# ML estimates for materials that may not exist (not simulated directly)

[ML-r²SCAN] NaZnP (P4/nmm, tetragonal): electron effective mass = 0.31 mₑ
[ML-HSE] GeSi2O6 (Pnma), Ge vacancy (remark: further charges may be stable): acceptor ionization energy (0/-) = 2.41 eV
[ML-r2SCAN with HSE06 band edges] cadmium sulfide (0001̄) with a HfPd₃ overlayer (remark: this method failed a lab check): n-type Schottky barrier = 0.43 eV
[ML-r2SCAN+rVV10] AuSbTe₂ (R3̄m, rhombohedral): bulk modulus B = 67 GPa
[ML-r²SCAN] Sr₂PtGa₃ (P6̄m2, hexagonal): intraband plasma frequency = 4.55 eV
[ML-r²SCAN] ScCo₄Ge₆ (I4mm, tetragonal): intraband plasma frequency = 2.69 eV
[ML-r²SCAN] a-Mg₀.₇₇Si₀.₂₃O₀.₆₂₈N₀.₄₀₁ (remark: a learned potential made the glass): formation energy = -2.07 eV atom⁻¹
[ML-r²SCAN] Hf₂PdPt₃ (P4mm, tetragonal), neutral missing platinum atom (VPt), Pt-rich: formation enthalpy = 2.15 eV
[ML-r2SCAN+rVV10] KNaAu₆S₄ (R3̄m, rhombohedral), (011̄8) surface: ionisation energy = 5.04 eV
[ML-r2SCAN+rVV10] aluminum(110) [Fm3̄m]/RbHoSe₂(101̄4) [R3̄m] interface (remark: this method failed a lab check): work of separation per unit area = 0.59 J m-2
[ML-r²SCAN] BaInGeF (P3m1, trigonal): mean κ_lat at 300 K with no phonon–isotope scattering (r2SCAN phonon BTE) = 3.3 W m-1 K-1
[ML-r2SCAN with HSE06 band edges] AuAl2 on Si(111), with segregated W (remark: this method failed a lab check): n-type Schottky barrier = 0.64 eV